# A fitted model's guesses for known or invented materials (not calculations)

crystal	symmetry	functional	electronic polarisability [Å³ per formula unit]
triclinic CaMn2P2	P1	ML-r2SCAN	18.7
orthorhombic Cs2RbGaAs2	Ibam	ML-HSE06	32.3
Sr2PH	R-3m	ML-HSE06	15.0
orthorhombic MgMn6Ni2Te3As6O32	C222_1	ML-HSE06	54.0
MoSbOF9	P21/c	ML-HSE06	11.1
orthorhombic MgBeTi2V2O8	Pnma	ML-r2SCAN+U and HSE06	19.6
hexagonal Ba4Ca3H14	P-62m	ML-HSE06	35.3
HgInAlTe2Se2	P1	ML-r2SCAN and r2SCAN+rVV10	35.4
trigonal Ga8TeSe7S4	P31m	ML-r2SCAN and r2SCAN+rVV10	66.8
monoclinic LiMgPO4	Pm	ML-HSE06	5.70
BeGaPS	R3m	ML-r2SCAN	11.0
tetragonal Li2TlAsS4	I-42m	ML-r2SCAN	26.7
triclinic FrLi2TlZnF7	P-1	ML-HSE06	14.3
MnAlBO5	Pm	ML-HSE06	9.3
RuSeF6	P-1	ML-r2SCAN and HSE06	10.7
triclinic Pb4Zr3SnO12	P1	ML-HSE06	40.7